According to ML-r²SCAN, a solid solution of lanthanum in titanium at a temperature of 500 K has a free energy of segregation to grain boundaries of -0.45 eV.